formula	method	remark	result
amorphous Ti-Te-Al-O (cation ratio Ti:Te:Al = 48:28:24)	ML-r²SCAN	a learned potential made the glass	zero-frequency dielectric constant 19.6
film of cubic NaCl(110) on orthorhombic P(010)	ML-r2SCAN+rVV10 with HSE06 band edges	-	E_v(NaCl) - E_v(P) -3.11 eV